Estimates, from a fitted model

compound | ML-estimated volume per atom V₀ [Å³/atom]
Ni$_{0.03}$Pt$_{0.97}$ (Fm$\bar{3}$m) | 15.0
Sr$_2$CrS$_3$FeAs | 21
Cs$_2$Eu$_4$Na$_2$Nb$_2$O$_{13}$ | 15.6
MgZr$_{0.15}$Ti$_{0.85}$O$_3$ (R$\bar{3}$) | 10.3
GaCu$_{0.2}$Co$_{0.8}$O$_2$ (R$\bar{3}$m) | 10.5
SmCuTeO | 19.1
Cs$_2$GeCl$_6$O$_{18}$ | 16.8
BaHo9In5O22 | 13.9
LiCd$_2$ (Fd$\bar{3}$m) | 20
Sm$_2$Nb$_2$NiBr$_6$O$_{24}$ | 15.0
YbYAlGeC$_6$ | 13.5
BaIO3 | 18.4
Eu1.98Fe0.02AlO4F | 12.9
Al$_4$H$_7$N$_2$O$_6$ (P$\bar{1}$) | 8.9
TcBr$_2$ | 28
Ba$_{0.48}$Sr$_{0.48}$GaO$_3$ | 14.0
TbGaB14 | 8.4
Sr$_3$AsBrO$_4$ | 19.0
Cs$_3$LaC$_3$N$_6$ | 21
CrLaSe2O (C2/m) | 18.9
PBiPd | 20
Er$_2$SbN$_2$ (I4/mmm) | 19.0
NdSiNO2 | 13.7
H$_8$C$_2$S$_2$Cl$_3$BrN$_4$ | 14.1